Machine-learning estimates, not calculations

[ML-estimated r²SCAN+rVV10] P-3m1 Ta2C(0001) with a Fm-3m Ac(111) overlayer: interfacial work of separation = 2.78 J/m2
[ML-estimated r²SCAN+rVV10] P42/mnm TaO2(101) on Cmcm Fe3Al2Si4(010): interfacial work of separation = 2.32 J/m2
[ML-estimated r²SCAN+rVV10] P-6m2 InSe(0001) with an I4/mcm Mo2B(101) overlayer (remark: this method failed a lab check: work of separation): interfacial work of separation = 1.59 J/m2
[ML-estimated r²SCAN+rVV10] W(110)/NaCl(001) (remark: this method failed a lab check: a work of adhesion's change between two substrates): interfacial work of separation = 0.4 J/m2
[ML-estimated r²SCAN+rVV10] P6422 TaSi2(0001) on Im-3m Li(111): interfacial work of separation = 2.26 J/m2
[ML-estimated r²SCAN+rVV10] P63/mmc Er(10-10) on P63/mmc Os(10-11): interfacial work of separation = 4.52 J/m2
[ML-estimated r²SCAN+rVV10] P-4m2 AlInAs2(100) [zincblende (110)] with a Fm-3m ScS(100) overlayer (remark: this method failed a lab check: work of separation): interfacial work of separation = 0.71 J/m2
[ML-estimated r²SCAN+rVV10] Fd-3m NdPt2(110) on Pnma LaCrO3(001) (remark: this method failed a lab check: work of separation): interfacial work of separation = 2.37 J/m2
[ML-estimated r²SCAN+rVV10] P4/mmm MnGa(001) on P-6m2 WN(10-10): interfacial work of separation = 3.86 J/m2
[ML-estimated r²SCAN+rVV10] Zn(0001)/SrMoO3(110) (remark: this method has passed no lab check, and failed one on pairs that react): interfacial work of separation = 0.87 J/m2
[ML-estimated r²SCAN+rVV10] Mg(0001)/anatase-type TiO2(001) (remark: this method failed a lab check: a work of adhesion's change between two substrates): interfacial work of separation = 1.23 J/m2
[ML-estimated r²SCAN+rVV10] Os(0001) on Sn-ended CaSnO3(010) (orthorhombic perovskite structure) (remark: this method failed a lab check: a work of adhesion's change between two substrates): interfacial work of separation = 2.17 J/m2
[ML-estimated r²SCAN+rVV10] I-42d CuAlS2(101) with an I-42d MgGeP2(100) overlayer: interfacial work of separation = 0.69 J/m2
[ML-estimated r²SCAN+rVV10] Immm Nb3B4(001) with a P63/mmc Zr(0001) overlayer: interfacial work of separation = 4.29 J/m2
[ML-estimated r²SCAN+rVV10] P21/c Ba2Bi2O5(10-1) on R-3m RbErO2(10-14): interfacial work of separation = 0.56 J/m2
[ML-estimated r²SCAN+rVV10] Pnma Sb2S3(100) on P63mc PbI2(0001) [4H polytype]: interfacial work of separation = 0.16 J/m2
[ML-estimated r²SCAN+rVV10] Zn(0001)/LaInO3(001) (remark: this method failed a lab check: a work of adhesion's change between two substrates): interfacial work of separation = 0.93 J/m2
[ML-estimated r²SCAN+rVV10] Pm-3m ScAl3(100) with a P6322 Ni3N(10-11) overlayer: interfacial work of separation = 4.66 J/m2
[ML-estimated r²SCAN+rVV10] I4/mmm Sr3Ti2O7(001) with a P21/c Ba2Bi2O5(100) overlayer: interfacial work of separation = 0.45 J/m2
[ML-estimated r²SCAN+rVV10] Fm-3m K2S(110) with a R-3 MnTiO3(01-12) overlayer: interfacial work of separation = 0.7 J/m2
[ML-estimated r²SCAN+rVV10] Fm-3m Rh(110) with a Pm-3m NbIr3(110) overlayer: interfacial work of separation = 6.79 J/m2
[ML-estimated r²SCAN+rVV10] P63/mmc Ti2AlC(0001) with a Pnma Pt2Ge3(100) overlayer: interfacial work of separation = 4.19 J/m2
[ML-estimated r²SCAN+rVV10] Pnma ThSe2(101) on Pnma AlO2H(100): interfacial work of separation = 0.45 J/m2
[ML-estimated r²SCAN+rVV10] P3121 BeF2(01-11) with a Fd-3m Ge(110) overlayer: interfacial work of separation = 0.6 J/m2